Estimated by a model fitted to DFT

Compound & Symmetry & Case & Theory & Result \\
\hline
MgO & Fm-3m & copper migration by the interstitial mechanism, rock-salt, charge -1 & estimated r2SCAN & migration barrier 0.79 eV \\
orthorhombic Si2N2O & - & +2 state of diffusing Cu interstitials & ML-estimated r2SCAN & migration barrier 0.43 eV \\
rutile GeO2 & - & Te_O–V_O pair with charge +2 & ML-predicted HSE06 & migration barrier 3.05 eV \\
HfSiO4 & I41/amd & mobile interstitial As, q = +5, zircon-type & ML-r2SCAN & migration barrier 1.52 eV \\
ZrO2 & P21/c & interstitial Ta in charge state +3, monoclinic & ML-predicted r2SCAN & hopping barrier for long-range diffusion 2.44 eV \\
wurtzite aluminum nitride & - & interstitial vanadium diffusion, charge state 0 & ML-predicted HSE06 & migration barrier 1.89 eV \\
GaAs & - & vacancy-mediated Cl_As (V_As partner) in the +1 charge state, zinc-blende & ML-r2SCAN & migration enthalpy 2.66 eV \\
BeO & - & vacancy-assisted Nb on Be sites (with V_Be), q = -2, wurtzite & ML-r2SCAN & migration barrier 2.53 eV \\
Ru & - & W on the Ru site paired with a Ru vacancy, hcp & ML-r2SCAN & activation energy for migration 2.43 eV \\
SiO2 & - & H atom at an interstitial site in charge state +1, α-quartz & surrogate HSE06 & migration barrier 0.49 eV \\
Cu2O & - & Hf interstitial in charge state +1, cuprite & ML-estimated r2SCAN & kinetic barrier to long-range diffusion 0.81 eV \\
SiC & P63mc & interstitial Y atom in charge state +1, 4H & surrogate HSE06 & hopping barrier for long-range diffusion 2.45 eV \\
β-Si3N4 & - & mobile interstitial Cr in the 0 charge state & ML-predicted r2SCAN & diffusion barrier 0.36 eV \\
Y3Al5O12 & Ia-3d & migration of interstitial Ga, garnet, charge +3 & estimated r2SCAN & migration enthalpy 0.9 eV \\
Al2O3 & C2/m & interstitial ruthenium diffusion, θ-phase, charge +2 & surrogate r2SCAN & diffusion barrier 1.24 eV \\
ZnO & P63mc & mobile interstitial Cu, q = +2, wurtzite & estimated HSE06 & migration energy 0.62 eV \\
diamond & - & mobile interstitial Cd [+2] & estimated HSE06 & energy barrier for diffusion (excluding formation) 3.17 eV \\
zinc-blende GaP & - & Be on interstitial sites with charge +2 & ML-predicted HSE06 & activation energy for migration 0.69 eV \\
fluorite CaF2 & - & Si on the Ca site paired with a Ca vacancy with charge -2 & estimated HSE06 & migration barrier 1.61 eV \\
SnO2 & P42/mnm & interstitially diffusing Mo [+2], rutile & ML-HSE06 & activation energy for migration 1.56 eV \\
Sc2O3 & Ia-3 & Sb migration by the interstitial mechanism, bixbyite, charge +1 & ML-estimated r2SCAN & migration barrier 1.28 eV \\
CdTe & F-43m & Zr on the Cd site paired with a Cd vacancy carrying total charge 0, zinc-blende & surrogate r2SCAN & energy barrier for diffusion (excluding formation) 1.59 eV \\
HfO2 & P21/c & Bi_int in charge state +3, monoclinic & ML-HSE06 & migration barrier 2.53 eV \\
ZnTe & F-43m & Mo interstitial, q = +3, zinc-blende & surrogate r2SCAN & long-range migration barrier 1.39 eV \\
zinc-blende ZnSe & - & Si_Zn-V_Zn pair in charge state -2 & ML-r2SCAN & migration energy 1.62 eV \\
LiTaO3 & R3c & Si on interstitial sites [0], rhombohedral & surrogate r2SCAN & energy barrier for diffusion (excluding formation) 1.06 eV \\
La2O3 & P-3m1 & +1 state of interstitially diffusing Br, hexagonal & ML-estimated r2SCAN & hopping barrier for long-range diffusion 1.05 eV \\
CoSi2 & Fm-3m & vacancy-mediated arsenic diffusion, fluorite-type, on Si's site, paired with a vacancy of Si & ML-estimated r2SCAN & migration barrier 1.9 eV \\
SnO & P4/nmm & interstitial Cr atoms in the 0 charge state, tetragonal & surrogate r2SCAN & migration enthalpy 0.92 eV \\
ZnS & - & As_int carrying total charge -1, zinc-blende & ML-estimated r2SCAN & migration energy 0.89 eV \\
SiGe & F-43m & diffusing Cr interstitials in charge state -1, ordered zinc-blende & surrogate HSE06 & migration barrier 0.82 eV \\
fluorite-type NiSi2 & - & vacancy-assisted Ag on Si sites (with V_Si) & ML-predicted r2SCAN & migration enthalpy 1.79 eV \\